Estimated by a model fitted to DFT

{"formula": "P-421m BaS3 (101)/Fm-3m SrF2 (111) interface", "xc": "ML-r²SCAN+rVV10", "ideal work of separation [J/m2]": 0.38}
{"formula": "Fm-3m Rh2P (111)/Pm-3m TlBr (110) interface", "xc": "ML-r²SCAN+rVV10", "remark": "this method failed a lab check: work of separation", "ideal work of separation [J/m2]": 0.89}
{"formula": "Pm-3m LaB6 (111)/P63/mcm Ta5N6 (0001) interface", "xc": "ML-r²SCAN+rVV10", "ideal work of separation [J/m2]": 2.11}
{"formula": "P63/mmc Re (10-10)/P-3m1 La2O3 (0001) interface", "xc": "ML-r²SCAN+rVV10", "remark": "this method failed a lab check: work of separation", "ideal work of separation [J/m2]": 1.62}
{"formula": "Cmcm AgCuS (110)/Fd-3m Co3O4 (100) interface", "xc": "ML-r²SCAN+rVV10", "ideal work of separation [J/m2]": 1.68}
{"formula": "P213 RuSi(100) on R-3m Al4C3(0001)", "xc": "ML-r²SCAN+rVV10", "ideal work of separation [J/m2]": 1.66}
{"formula": "Cmcm VB (111)/Fd-3m YRh2 (100) interface", "xc": "ML-r²SCAN+rVV10", "ideal work of separation [J/m2]": 4.02}
{"formula": "P-3m1 MgBe2N2 (10-11)/Fdd2 Sr3As4 (110) interface", "xc": "ML-r²SCAN+rVV10", "ideal work of separation [J/m2]": 0.47}